Output of a DFT surrogate for real and hypothetical materials (not simulated directly):

| Formula | Space group | System | Method | Result |
|---|---|---|---|---|
| SHgO2 | Ima2 | - | ML-r2SCAN meta-GGA | magnetization M 0.00 μ_B/atom |
| Ti12V15LaO48 | P1 | - | ML-r2SCAN meta-GGA | saturation magnetization 0.21 T |
| BaVAs2O8 | C2/m | - | ML-r²SCAN+U | magnetization M 0.00 μ_B/atom |
| Na2AlSO4F3 | P-1 | at 300 K | ML-r2SCAN meta-GGA | polycrystalline lattice thermal conductivity (100 nm grain size) 1.6 W m-1 K-1 |
| Pd2Cu2Mn3Mg6 | R3m | - | ML-r2SCAN meta-GGA | lowest unscreened intraband plasma energy over electric-field directions 3.6 eV |
| Pt2Rh3Pd3 | Pmmm | - | ML-r2SCAN meta-GGA | lowest free-carrier plasma energy 6.0 eV |
| Cr3AsTe4 | Pmn21 | - | ML-r2SCAN meta-GGA | Young's modulus (Y) 66 GPa |
| Sr6Al6Si3Ge2Au9 | P-4m2 | - | ML-r2SCAN meta-GGA | universal anisotropy index A^U 0.21 |